Surrogate-model predictions

surrogate HSE06 hybrid DFT gives the magnesium-arsenic pair (Mg$_\text{Si}$–As$_\text{Si}$) in 4H-SiC (space group P6$_{3}$mc, No. 186) a complex binding energy for neutral defects (energy released on pairing) of 3 eV.
ML-predicted HSE06 hybrid DFT predicts that the selenium-scandium pair (Se$_\text{O}$–Sc$_\text{Hf}$) in m-HfO$_{2}$ has a complex binding energy for Sc$_\text{Hf}$ (q = -1) + Se$_\text{O}$ (q = +6) ⇌ (Sc$_\text{Hf}$-Se$_\text{O}$) (q = +5) (energy released on pairing) of 2.07 eV.
ML-predicted HSE06 hybrid DFT gives the zirconium-magnesium pair (Zr$_\text{Ga}$–Mg$_\text{Ga}$) in GaN a complex binding energy for Mg$_\text{Ga}$ (q = -1) + Zr$_\text{Ga}$ (q = +1) ⇌ (Mg$_\text{Ga}$-Zr$_\text{Ga}$) (q = 0) (energy released on pairing) of 0.54 eV.